Machine-learning estimates, not calculations

Formula; Space group; System; Functional; Result
HfZrO4; Pc; In on Zr's site next to W on Hf's site, an ordered alloy; ML-estimated HSE06; energy lowering upon pairing, In_Zr(-1) + W_Hf(0) → In_Zr–W_Hf(-1) 0.08 eV
bulk hexagonal BN; -; W_B substitutional defect with Sc occupying one B site as its nearest neighbour; ML-predicted HSE06; binding energy (positive if they attract) (Fermi level at mid-gap) 0.59 eV